Estimates, from a fitted model

# ML-estimated heat conductivity [W/(m K)]; ML-estimated volume per atom [Å³/atom]; ML-estimated melting point [K]; ML-estimated energy of formation [eV per atom]; ML-estimated bulk modulus B [GPa]
In$_{2}$CaSe$_{4}$ [Fddd], 1.29, 27.6, 1226, -1.09, 38.0
CoTiGe, 4.34, 13.88, 1622, -0.63, 168
Cd$_{9}$Be$_{3}$Sb$_{2}$O$_{15}$, 1.81, 12.76, 1410, -1.65, 115
KCSeO$_{3}$F$_{3}$, 0.90, 15.33, 480, -1.66, 14.7
Nd$_{2}$Si$_{2}$S$_{7}$, 1.00, 22.7, 1387, -1.59, 49.3
KS$_{3}$F$_{19}$, 0.99, 14.27, 170, -1.97, 6.7
PtBiSe$_{3}$, 1.34, 23.9, 1097, -0.36, 42.1
WI$_{3}$, 1.59, 34.8, 860, -0.21, 16.4
BaHo$_{1.5}$Dy$_{0.5}$S$_{4}$, 1.27, 25.3, 1958, -2.40, 67
CuMnSe2, 6.8, 21.3, 1125, -0.49, 54
BaEu2ZnSe5, 0.95, 26.7, 1468, -1.82, 52
Na$_{5}$SbS$_{4}$, 1.13, 23.6, 1010, -1.07, 23.1
LaNa$_{3}$Sb$_{2}$, 1.55, 28.9, 1239, -0.78, 33.1
LiY$_{0.99}$Er$_{0.01}$F$_{4}$, 5.6, 11.95, 1102, -4.06, 81
Zr3As4, 3.50, 19.24, 1996, -1.14, 118
CrGeS$_{3}$, 3.58, 19.46, 1226, -0.69, 40.3
CrGeV, 4.75, 13.41, 1614, -0.27, 147
MgPd$_{2}$Ce$_{2}$, 10.0, 23.8, 1202, -0.69, 63
Yb2C2O7, 3.99, 11.47, 1603, -2.67, 112
Ce4In2HgTe10, 0.58, 32.4, 1336, -1.19, 43.7
PdTmNa, 36.5, 23.5, 1015, -0.51, 48.9
ordered Al$_{1.25}$In$_{0.75}$O$_{3}$ [Ia$\bar{3}$d], 8.1, 10.38, 2137, -2.85, 197
AgSbSO, 0.60, 18.44, 906, -0.68, 41.4
Sn$_{2}$Cu$_{6}$TeS$_{7}$, 1.96, 20.3, 1021, -0.38, 66